## Zn2Mo3O8 in Pmn21, at 300 K
ML-r2SCAN+U results
coherence contribution to lattice thermal conductivity in percent: 5